Surrogate-model predictions

[ML-estimated HSE06] bulk 2H-WS2, Re in interstitial configuration [-1]: rate-limiting migration barrier = 1.49 eV